Surrogate-model predictions for known or invented materials.

ML-r2SCAN+rVV10 run on orthorhombic BaZnMnTe₃ (Cmcm) (remark: without LO-TO splitting) finished: highest-frequency Γ mode without LO–TO splitting = 192 cm-1
ML-r2SCAN+U run on Ce2PuO4Se (P4/mmm), at 300 K finished: κL (isotopically pure) = 6.6 W/(m K)
ML-r2SCAN+rVV10 run on Tc3Ge2As (Pnma) finished: bulk modulus B0 = 205 GPa
ML-DFT-r2SCAN run on orthorhombic MoIrOsB₆ (Pmn2₁) finished: predicted energy band gap = 0.00 eV
ML-r2SCAN+rVV10 run on amorphous Zn54Ga28Sn18 oxide (remark: a learned potential made the glass) finished: energy of formation = -1.74 eV atom⁻¹
ML-DFT-r2SCAN run on LaIr₅/N-terminated diamond (111) contact finished: interface energy E_int = 4.11 J/m^2
ML-DFT-PBEsol run on orthorhombic AcGa₇Ge₄ (Pnma) finished: shear modulus of elasticity = 40.0 GPa
ML-r2SCAN+rVV10 with HSE06 band edges run on NiSi₂ (110)/HfSe₂ monolayer contact (remark: this method failed a lab check) finished: electron Schottky barrier = 0.30 eV